Read every value below as a machine-learned estimate of what the stated method would give, not as a calculation or measurement. Some random noise has been added.

For Ag(111) on α-MoB-structured MoB(110) with C at a coverage of 0.40 ML where the two meet (remark: this method has passed no lab check, and failed one on pairs that react), the ML-estimated r2SCAN+rVV10 relaxed work of separation (cost per unit area of detaching the film, with the impurity on the more favourable face) is about 1.81 J m⁻².
When the Pd(001)/ZrO2(110) (polar orthorhombic hafnia type) interface with 4.5e14 atoms/cm² of C (remark: this method failed a lab check: a work of adhesion's change between two substrates) is treated with ML-estimated r2SCAN+rVV10, the film-substrate work of separation (including relaxation, with the impurity remaining on the surface where it is more stable) is 1.50 J m⁻².
At the ML-estimated DFT-r2SCAN level, the work of separation for an interface holding 1.3e15 H atoms per square centimetre between La(111) and rock salt-structured TiN(001) (remark: not checked against measurements) is 1.0 J m⁻².
For an overlayer of NiAl(110) on VSi-terminated A15-structured V3Si(001) with O at a coverage of 2/3 ML at the buried interface (remark: this method has passed no lab check, and failed one on pairs that react), the relaxed adhesion energy (work per area to split the interface, minimized over which surface keeps the impurity) at the ML-estimated r2SCAN+rVV10 level of theory is 1.58 J m⁻².
In the case of an interface holding a sheet density of 2.9e14 B atoms per cm² between Cd(0001) and B-terminated aluminium diboride-structured HfB2(0001) (remark: not checked against measurements), the relaxed work of separation (impurity left on the energetically preferred surface) from ML-estimated DFT-r2SCAN is 0.5 J m⁻².
The ML-estimated r2SCAN+rVV10 number for the separation energy per unit area (after relaxation, impurity kept on the side that minimizes the energy) of the TiAl(101)/TaN-terminated ε-Fe2N-structured Ta2N(11-21) interface with 13.7 atoms of N per square nanometre (remark: this method has passed no lab check, and failed one on pairs that react) is 3.1 J m⁻².
For Li(110) deposited over 8.2e14 atoms/cm² of H on ζ-Fe2N-structured Mo2C(111) (remark: not checked against measurements), we find the ML-estimated DFT-r2SCAN impurity-modified work of separation to be 2.5 J m⁻².
The table lists the ML-estimated r2SCAN+rVV10 relaxed separation energy per unit area for a layer of Pt(001) on a substrate of Pd-terminated delafossite-structured PdCoO2(0001) with 0.82 ML of B sandwiched between them (remark: this method has passed no lab check, and failed one on pairs that react) as 5.1 J m⁻².
Our ML-estimated DFT-r2SCAN estimate of the relaxed film-substrate work of separation for an overlayer of Cr(110) on FeB-structured TiB(210) with 5.1e14 atoms/cm² of Cl at the buried interface (remark: not checked against measurements) is 1.0 J m⁻².
The ML-estimated r2SCAN+rVV10 relaxed separation work (lower of the values for leaving the impurity on the film or on the substrate) for the Mo(110)-on-A-type sesquioxide-structured La2O3(0001) interface carrying Al at 0.80 monolayer coverage (remark: this method failed a lab check: a work of adhesion's change between two substrates) is 1.8 J m⁻².
In the ML-estimated r2SCAN+rVV10 description of the Ga(010)/ZrO2(110) (polar orthorhombic hafnia type) boundary decorated with an amount of O equivalent to 0.83 ML (remark: this method failed a lab check: a work of adhesion's change between two substrates), the relaxed adhesion energy (work per area to split the interface, minimized over which surface keeps the impurity) is 2.27 J m⁻².
The value we adopt for the ML-estimated r2SCAN+rVV10 work of separation (relaxed separated slabs minus the joined interface, per unit area, with the impurity on its preferred side) of Rh(111) on monoclinic tungsten trioxide-structured WO3(010) with Mg at 8.1 atoms per nm² trapped beneath the film (remark: this method failed a lab check: a work of adhesion's change between two substrates) is about 2.2 J m⁻².
ML-estimated DFT-r2SCAN predicts the work of separation after relaxation for Cu(111) deposited over 2.8e14 atoms/cm² of P on MnP-structured NiGe(011) (remark: not checked against measurements) to be 1.8 J m⁻².
For the work of separation (relaxed separated slabs minus the joined interface, per unit area, with the impurity on its preferred side) for CrB-structured NbB(010) coated with Al3Sc(111), with a sheet density of 4.8e14 O atoms per cm² at the boundary (remark: not checked against measurements), the ML-estimated DFT-r2SCAN value is about 2.8 J m⁻².
Applied to an overlayer of CuPd(110) on rutile-structured RuO2(100) with 1.1e15 Cr atoms per square centimetre at the buried interface (remark: this method has passed no lab check, and failed one on pairs that react), ML-estimated r2SCAN+rVV10 gives the relaxed work of separation as 2.84 J m⁻².
The ML-estimated DFT-r2SCAN prediction for the work of separation after relaxation of the Pt3Sn(111)/rutile-structured MgF2(101) boundary decorated with 0.88 ML of S (remark: not checked against measurements) is 0.0 J m⁻².
